Estimates from a network trained on simulations for materials that may not exist (not calculations).

Calculations on amorphous Sr0.9Ta0.1O1.15 on 4H-SiC with ML-r2SCAN with hybrid band edges (remark: a learned potential made the glass; this method failed a lab check) yield an electron barrier of -0.60 eV.
With ML-r2SCAN with hybrid band edges, we obtain for amorphous Be2Ga2O5 on Si (remark: a learned potential made the glass; this method failed a lab check) an electron barrier of 0.55 eV.